{"formula": "Cl in Al at 400 K", "xc": "ML-r2SCAN", "grain boundary segregation free energy [eV]": -1.40}
{"formula": "N in Cu at 900 K", "xc": "ML-r2SCAN", "grain boundary segregation free energy [eV]": -0.56}
{"formula": "Rh in Ni at 800 K", "xc": "ML-r2SCAN", "grain boundary segregation free energy [eV]": -0.24}
{"formula": "silver containing dissolved magnesium at 500 kelvin", "xc": "ML-r2SCAN", "grain boundary segregation free energy [eV]": -0.14}
{"formula": "tantalum containing dissolved technetium at 400 kelvin", "xc": "ML-r2SCAN", "grain boundary segregation free energy [eV]": -0.23}
{"formula": "Bi in Ta at 850 K", "xc": "ML-r2SCAN", "grain boundary segregation free energy [eV]": -0.70}
{"formula": "copper containing dissolved lithium at 600 kelvin", "xc": "ML-r2SCAN", "grain boundary segregation free energy [eV]": -0.24}
{"formula": "molybdenum containing dissolved beryllium at 500 kelvin", "xc": "ML-r2SCAN", "grain boundary segregation free energy [eV]": -1.36}
{"formula": "copper containing dissolved oxygen at 500 kelvin", "xc": "ML-r2SCAN", "grain boundary segregation free energy [eV]": -0.87}
{"formula": "silver containing dissolved hydrogen at 450 kelvin", "xc": "ML-r2SCAN", "grain boundary segregation free energy [eV]": -0.01}
{"formula": "tin in hexagonal close-packed cobalt at 850 K", "xc": "ML-r2SCAN", "grain boundary segregation free energy [eV]": -0.55}
{"formula": "silver containing dissolved chlorine at 650 kelvin", "xc": "ML-r2SCAN", "grain boundary segregation free energy [eV]": -0.49}
{"formula": "Ga in Au at 700 K", "xc": "ML-r2SCAN", "grain boundary segregation free energy [eV]": -0.29}
{"formula": "Y in Ti at 900 K", "xc": "ML-r2SCAN", "grain boundary segregation free energy [eV]": -0.25}
{"formula": "copper containing dissolved cadmium at 450 kelvin", "xc": "ML-r2SCAN", "grain boundary segregation free energy [eV]": -0.52}
{"formula": "Li in Ti at 600 K", "xc": "ML-r2SCAN", "grain boundary segregation free energy [eV]": -0.16}
{"formula": "aluminum containing dissolved zirconium at 850 kelvin", "xc": "ML-r2SCAN", "grain boundary segregation free energy [eV]": -0.42}
{"formula": "I in Cu at 750 K", "xc": "ML-r2SCAN", "grain boundary segregation free energy [eV]": -1.27}
{"formula": "aluminum containing dissolved tungsten at 700 kelvin", "xc": "ML-r2SCAN", "grain boundary segregation free energy [eV]": -0.35}
{"formula": "Ca in Cu at 850 K", "xc": "ML-r2SCAN", "grain boundary segregation free energy [eV]": -1.33}
{"formula": "gold containing dissolved hydrogen at 650 kelvin", "xc": "ML-r2SCAN", "grain boundary segregation free energy [eV]": -0.13}
{"formula": "tantalum containing dissolved osmium at 550 kelvin", "xc": "ML-r2SCAN", "grain boundary segregation free energy [eV]": -0.38}
{"formula": "molybdenum containing dissolved magnesium at 600 kelvin", "xc": "ML-r2SCAN", "grain boundary segregation free energy [eV]": -0.52}
{"formula": "aluminum containing dissolved molybdenum at 650 kelvin", "xc": "ML-r2SCAN", "grain boundary segregation free energy [eV]": -0.34}
{"formula": "titanium containing dissolved lanthanum at 550 kelvin", "xc": "ML-r2SCAN", "grain boundary segregation free energy [eV]": -0.44}
{"formula": "copper containing dissolved titanium at 800 kelvin", "xc": "ML-r2SCAN", "grain boundary segregation free energy [eV]": -0.42}
{"formula": "silver containing dissolved iron at 550 kelvin", "xc": "ML-r2SCAN", "grain boundary segregation free energy [eV]": -0.10}
{"formula": "ruthenium containing dissolved iron at 850 kelvin", "xc": "ML-r2SCAN", "grain boundary segregation free energy [eV]": -0.29}
{"formula": "tantalum containing dissolved osmium at 750 kelvin", "xc": "ML-r2SCAN", "grain boundary segregation free energy [eV]": -0.36}
{"formula": "molybdenum containing dissolved iridium at 800 kelvin", "xc": "ML-r2SCAN", "grain boundary segregation free energy [eV]": -1.25}
{"formula": "titanium containing dissolved iridium at 850 kelvin", "xc": "ML-r2SCAN", "grain boundary segregation free energy [eV]": -0.53}
{"formula": "platinum containing dissolved aluminum at 600 kelvin", "xc": "ML-r2SCAN", "grain boundary segregation free energy [eV]": -0.01}